Ca2ScNbO6 (No. 14) by ML-r2SCAN → static permittivity 37.0
K3TaNbAuO6 (No. 163) by ML-r2SCAN → static permittivity 20.2
InAgTeSe (I-42d) by ML-HSEsol → static permittivity 10.7
Mg2Ge2As3P (No. 5) by ML-r2SCAN and r2SCAN+rVV10 → static permittivity 11.6
RaSb2O4 (No. 135) by ML-r2SCAN → static permittivity 11.6
K2UO2Se2 (No. 12) by ML-r2SCAN → static permittivity 10.1
BaCa2Se3 (No. 71) by ML-r2SCAN and r2SCAN+rVV10 → static permittivity 12.2
La2CuGaO6 (No. 148) by ML-r2SCAN+U and HSE06 → static permittivity 28.4
KScTaBeAsO8 (Pna21) by ML-r2SCAN → static permittivity 14.6
Cs2KReO4 (No. 82) by ML-r2SCAN, with HSE06's ε∞ → static permittivity 8.4
Mg2Zn3Cd6Te7Se4 (No. 1) by ML-r2SCAN and r2SCAN+rVV10 → static permittivity 9.8
CsCa3Cd3PH2O10 (No. 2) by ML-r2SCAN → static permittivity 9.6
SrMo2O4 (No. 227) by ML-PBEsol+U → static permittivity 10.2
KMgP3O9 (No. 146) by ML-r2SCAN+U and HSE06 → static permittivity 5.29
CoSnNb2O8 (No. 113) by ML-r2SCAN+U, with HSE06's ε∞ → static permittivity 47.4
Na2YScCO2 (No. 160) by ML-r2SCAN → static permittivity 36.8
SrIn4CeN6 (No. 8) by ML-PBEsol → static permittivity 22.6
CrSi31O64 (No. 5) by ML-HSE06 → static permittivity 4.57
CsFe(HPO3)2 (No. 2) by ML-r2SCAN+U and HSE06 → static permittivity 6.8
ZnSiAs2 (No. 33) by ML-r2SCAN → static permittivity 12.3
SrCe2CdS5 (No. 140) by ML-r2SCAN and PBEsol+U → static permittivity 28.4
GdInO3 (No. 62) by ML-r2SCAN and HSE06 → static permittivity 26.1
Be2(BO3)F (R32) by ML-r2SCAN → static permittivity 4.27
Li2GeTeP12S17 (No. 2) by ML-r2SCAN and r2SCAN+rVV10 → static permittivity 9.0
MnTaO4 (No. 109) by ML-r2SCAN → static permittivity 35.9
Ca5N2S2 (No. 12) by ML-r2SCAN → static permittivity 14.4
BaDyFe4O7 (P1) by ML-r2SCAN+U and HSE06 → static permittivity 18.9
NaHSeO4 (No. 14) by ML-r2SCAN → static permittivity 5.17
Rb2HgSe2 (No. 72) by ML-r2SCAN+rVV10 and HSE06 → static permittivity 8.9
MgBi2FeO6 (No. 4) by ML-r2SCAN+U and HSE06 → static permittivity 30.4
Ag5PSe4Cl2 (No. 139) by ML-r2SCAN → static permittivity 14.3
Na9Sr2CaBi2As3 (P-4) by ML-r2SCAN and r2SCAN+rVV10 → static permittivity 17.0